Cu$_2$ZnGeSe$_4$(001) [I$\bar{4}$2m] on BaSnO$_3$(100) [Pm$\bar{3}$m], fit 3 by ML-r2SCAN+rVV10 (remark: this method failed a lab check) → W$_{sep}$ 0.94 J/m^2
HfZrO$_4$(001) [P$\bar{1}$] [baddeleyite (001)] on a ZnGa$_2$S$_4$(100) [I$\bar{4}$] substrate by ML-r2SCAN+rVV10 with HSE06 band edges → valence band lineup (HfZrO$_4$ measured from ZnGa$_2$S$_4$) -1.47 eV